Surrogate-model predictions for known or invented materials:

Calculations on IrSc on amorphous Al2O3 with ML-r²SCAN (remark: a learned potential made the glass) yield a unrelaxed work of separation of 3.18 J/m².